{"compound": "Rh", "space_group": "P63/mmc", "system": "dilute P solute", "method": "ML-r2SCAN", "solution energy referenced to the solute's elemental chemical potential [eV]": -0.80}
{"compound": "MgS0.0625Te0.9375/Hg0.5625Mg0.4375Te on CdTe(001)", "method": "ML-HSE06 + spin-orbit coupling", "remark": "this method failed a lab check", "barrier height for holes going from MgS0.0625Te0.9375 to Hg0.5625Mg0.4375Te [eV]": -0.63}
{"compound": "CdMo4S8 (11-22) surface", "space_group": "P6_3/mmc", "system": "from the bulk band edges", "method": "ML-HSE06", "VBM depth below vacuum [eV]": 5.50}
{"compound": "SrAlCu", "space_group": "Imma", "system": "neutral Al vacancy, Al-rich", "method": "ML-r2SCAN", "defect formation energy [eV]": 1.27}
{"compound": "Sc3Te19As3Se2", "space_group": "P-3", "method": "ML-r2SCAN", "modulus of elasticity in shear [GPa]": 10.6}
{"compound": "a-Hf0.43Al0.34Sc0.16Ta0.07O1.785", "method": "ML-r2SCAN+rVV10", "remark": "a learned potential made the glass", "elastic modulus [GPa]": 146}
{"compound": "Sr2PtGa", "space_group": "Amm2", "method": "ML-r2SCAN", "enthalpy of formation [eV per atom]": -0.71}
{"compound": "Y2BiInS6", "space_group": "Ibca", "system": "neutral vacancy on the S sublattice, S-rich", "method": "ML-r2SCAN+rVV10", "defect formation energy [eV]": 2.62}
{"compound": "NaTa0.5Sb0.5O3–SrHf0.5Ti0.5O3 heterointerface, pseudomorphic on SrHf0.25Ti0.75O3(001)", "method": "an ML model of a dielectric-dependent hybrid + spin-orbit coupling", "remark": "this method failed a lab check", "barrier height for holes going from NaTa0.5Sb0.5O3 to SrHf0.5Ti0.5O3 [eV]": -0.38}
{"compound": "Cu(001) in contact with Na2O(110) (antifluorite type)", "method": "ML-r2SCAN+rVV10 with HSE06 band edges", "n-type barrier height [eV]": 0.82}
{"compound": "K5Nd4Ge4O16F", "space_group": "I-4", "method": "ML-HSE06", "remark": "4f levels left out", "predicted electronic band gap [eV]": 5.83}
{"compound": "CuGaS2", "space_group": "I-42d", "system": "Co on Cu's site", "method": "ML-DD-RSH-CAM", "remark": "further charges may be stable", "(0/+1) thermodynamic transition level above the valence band edge [eV]": 2.26}